Q: What does ML-r2SCAN give for BaGdCo3B3F in P4/nmm?
A: The vibrational free energy F_vib at T = 600 K is -77 meV per atom.

Q: What does ML-r2SCAN give for Ta16Fe3CoPN3 in R3m?
A: The vibrational free energy F_vib at T = 600 K is -133 meV per atom.

Task: estimate the ML-r2SCAN result for CaPd6Ag in Pbam.
Answer: vibrational free energy F_vib at T = 600 K -189 meV per atom

Task: estimate the ML-r2SCAN result for magnesium pyrovanadate in C2/m.
Answer: vibrational free energy F_vib at T = 600 K -32 meV per atom

Q: What does ML-r2SCAN give for Ni5H6S in Fm-3m?
A: The vibrational free energy F_vib at T = 600 K is 32 meV per atom.

Q: What does ML-r2SCAN give for Ba3CuPtO6 in C2/c?
A: The vibrational free energy F_vib at T = 600 K is -94 meV per atom.

Q: What does ML-r2SCAN give for Ca4Y8Pb3C9 in P63/mmc?
A: The vibrational free energy F_vib at T = 600 K is -108 meV per atom.

Task: estimate the ML-r2SCAN result for NbZnNi10Sb4 in P-3m1.
Answer: vibrational free energy F_vib at T = 600 K -162 meV per atom

Task: estimate the ML-r2SCAN result for Sr3(AsO4)2 in P31m.
Answer: vibrational free energy F_vib at T = 600 K -73 meV per atom

Q: What does ML-r2SCAN give for BaY2MgO5 in F222?
A: The vibrational free energy F_vib at T = 600 K is -72 meV per atom.

Q: What does ML-r²SCAN+U give for CoMgP2O7 in P1?
A: The vibrational free energy F_vib at T = 600 K is 3 meV per atom.

Task: estimate the ML-r2SCAN result for W5Ag3 in I4/m.
Answer: vibrational free energy F_vib at T = 600 K -179 meV per atom

Q: What does ML-r2SCAN give for La3GaO6 in Cmc21?
A: The vibrational free energy F_vib at T = 600 K is -83 meV per atom.

Task: estimate the ML-r2SCAN result for Tl3CuF6 in R-3m.
Answer: vibrational free energy F_vib at T = 600 K -185 meV per atom

Task: estimate the ML-r2SCAN result for cesium hydrogen selenate in P21/c.
Answer: vibrational free energy F_vib at T = 600 K -55 meV per atom

Q: What does ML-r²SCAN+U give for ZnCrP2O7 in P-1?
A: The vibrational free energy F_vib at T = 600 K is -8 meV per atom.

Q: What does ML-r²SCAN+rVV10 give for Ca4P2Te in Fd-3m?
A: The vibrational free energy F_vib at T = 600 K is -155 meV per atom.

Q: What does ML-r2SCAN give for K4Na2Li3Sb3O12 in P3m1?
A: The vibrational free energy F_vib at T = 600 K is -66 meV per atom.

Task: estimate the ML-r2SCAN result for Ag6CrGeO8 in I41/amd.
Answer: vibrational free energy F_vib at T = 600 K -113 meV per atom

Q: What does ML-r²SCAN+rVV10 give for Cs2AuBi in Cmcm?
A: The vibrational free energy F_vib at T = 600 K is -310 meV per atom.

Q: What does ML-r2SCAN give for LaTi2In in Fm-3m?
A: The vibrational free energy F_vib at T = 600 K is -200 meV per atom.

Task: estimate the ML-r2SCAN result for Rb2Cu3US5 in Cmcm.
Answer: vibrational free energy F_vib at T = 600 K -172 meV per atom

Q: What does ML-r2SCAN give for Rb2LiVO4 in C2/m?
A: The vibrational free energy F_vib at T = 600 K is -91 meV per atom.

Q: What does ML-r²SCAN+U give for CaMoSbO6 in C2/c?
A: The vibrational free energy F_vib at T = 600 K is -43 meV per atom.

Task: estimate the ML-r2SCAN result for InGaSi15SnS35 in C2/c.
Answer: vibrational free energy F_vib at T = 600 K -91 meV per atom

Task: estimate the ML-r2SCAN result for UH6O6 in Fmmm.
Answer: vibrational free energy F_vib at T = 600 K 89 meV per atom

Task: estimate the ML-r²SCAN+rVV10 result for Ca3P4 in Fdd2.
Answer: vibrational free energy F_vib at T = 600 K -114 meV per atom

Q: What does ML-r²SCAN+rVV10 give for Li2MnS2 in Ibam?
A: The vibrational free energy F_vib at T = 600 K is -96 meV per atom.

Task: estimate the ML-r2SCAN result for Li2CdO2 in P-3m1.
Answer: vibrational free energy F_vib at T = 600 K -45 meV per atom

Task: estimate the ML-r²SCAN+rVV10 result for Ba2CaMgSe4 in P2/m.
Answer: vibrational free energy F_vib at T = 600 K -203 meV per atom

Task: estimate the ML-r2SCAN result for ScNb(BO3)2 in R-3.
Answer: vibrational free energy F_vib at T = 600 K 14 meV per atom

Q: What does ML-r²SCAN+rVV10 give for VPbAu3Se5 in Pnma?
A: The vibrational free energy F_vib at T = 600 K is -224 meV per atom.